Machine-learning estimates for real and hypothetical materials.

[ML-r2SCAN+rVV10] Sn8H18ClNaHf2O4 (Fdd2, #43): CBM effective mass = 1.21 m_e
[ML-r2SCAN] Ca4Ru2Rh (Fdd2, #43): estimated band gap = 0.00 eV
[ML-r2SCAN+U] CdPdPt2O6 (P2_1/c, #14): E_f = -0.83 eV atom⁻¹
[ML-r2SCAN, quasi-harmonic to first order] Li2MgAg (F-43m): average linear CTE at 300 K (r2SCAN) = 27.0 ppm/°C
[ML-r2SCAN+rVV10 with HSE06 band edges] IrO2 (110) on top of hexagonal Si3N4 (0001) (remark: this method failed a lab check): n-type Schottky barrier height = 4.96 eV
[ML-HSE06] a-Mg18.6Ti16.2Si4.7O60.5 (remark: a learned potential made the glass): estimated Eg including tail states = 4.35 eV
[ML-r2SCAN with HSE06 band edges] BaMg3TiN4 (Cm, #8), F_N, under the most favorable growth conditions for the defect (remark: further charges may be stable): defect formation energy with EF halfway between the VBM and CBM = 0.43 eV
[ML-r2SCAN] amorphous (SiO2)0.872(MgO)0.103(Ta2O5)0.026 (remark: a learned potential made the glass): estimated Eg including tail states = 4.20 eV
[ML-r2SCAN+rVV10] P-3m1 SnS2(0001) on Fm-3m ZrO2(110) (remark: this method failed a lab check): work of separation = 0.46 J/m²
[ML-r2SCAN] ScIrCo(103) slab (Imma, #74): vacuum work function = 4.05 eV
[ML-r2SCAN] Ca2NiB10 (Pbam, #55): plasma frequency ωp = 1.67 eV
[ML-HSE06] Sm2OSF2 (P6_3/m, #176) (remark: 4f levels left out): estimated band gap = 4.16 eV
[ML-r2SCAN] Ag3Bi4B3Te6Se6 (I-42d, #122) (remark: without LO-TO splitting): highest optical phonon frequency at Γ = 670 cm⁻¹
[ML-r2SCAN+rVV10] Cu2InGaSe2S2 (P1): isotropic average of the lattice thermal conductivity tensor at 300 K without isotopic disorder (phonon Boltzmann equation, r2SCAN meta-GGA) = 6.3 W/(m·K)
[ML-r2SCAN] a-B20.9P10.1Ca6.3O62.8 (remark: a learned potential made the glass): static k value = 5.44
[ML-r2SCAN+rVV10] BaB38O38 (P-1), (001) surface: ionization energy = 5.97 eV
[ML-r2SCAN and HSE06] Gd5Er3O12 (I2_12_12_1, #24): static k value = 13.3
[ML-r2SCAN+rVV10] a-Ge32.1Lu7.5O30.2N30.2 (remark: a learned potential made the glass): mass density = 5.74 g/cm3
[ML-r2SCAN] Ti2Pt3Au2Se (C2, #5): shear elastic modulus = 43.4 GPa
[ML-r2SCAN] Zn8Se7S (F-43m): E_f = -0.87 eV atom⁻¹
[ML-r2SCAN with HSE06 band edges] BiVTeO6 (P-421m), O vacancy, in the growth that favours it most (remark: further charges may be stable): defect formation energy with EF halfway between the VBM and CBM = 0.46 eV
[ML-r2SCAN] amorphous cobalt-iron-silicon-boron alloy (63 at.% Co, 2 at.% Fe, 3 at.% Si and 32 at.% B) (remark: a learned potential made the glass): formation energy E_f = -0.04 eV atom⁻¹
[ML-r2SCAN+rVV10] Sc2C (01-11)/HfSi (110) (remark: this method failed a lab check): work of separation = 2.51 J/m²
[ML-r2SCAN] ReSiN4 (P-6m2, #187): estimated band gap = 0.00 eV
[ML-r2SCAN and r2SCAN+rVV10] Zr2Tl3AuF13 (I4/m, #87): static k value = 15.5
[ML-r2SCAN with HSE06 band edges] RhBi2/diamond (100) Schottky contact (remark: this method failed a lab check): n-type Schottky barrier height = 4.36 eV
[ML-r2SCAN and r2SCAN+rVV10] ordered SrTe0.8S0.2 (I4/mmm, #139): static k value = 11.1
[ML-r2SCAN] a-Sn21.9Zr6Zn4.2Ga3.2O64.7 (remark: a learned potential made the glass): static k value = 15.5
[ML-r2SCAN on a learned potential's paths] CaTiH14C13O7 (C2/m, #12), Ca vacancy diffusion, ion charge: 2, path: the easiest: Em = 1.86 eV
[ML-r2SCAN] a-SiO2/a-HfO2 interface with Lu–B oxide interlayer (cation ratio 75:25) (remark: a learned potential made the glass; this method failed a lab check; the HfO2 is largely crystalline): ΔVT = -0.204 V
[ML-HSE06+SOC] In0.25Ga0.75As0.3125Sb0.6875/In0.4375Al0.5625As on a (001) InAs substrate (remark: this method failed a lab check): barrier height for holes going from In0.25Ga0.75As0.3125Sb0.6875 to In0.4375Al0.5625As = 0.61 eV
[ML-r2SCAN+rVV10 with HSE06 band edges] Sr2ZnN2 (001) covered by SnO2 (110), lattice match 2: barrier height for holes going from SnO2 to Sr2ZnN2 = -3.03 eV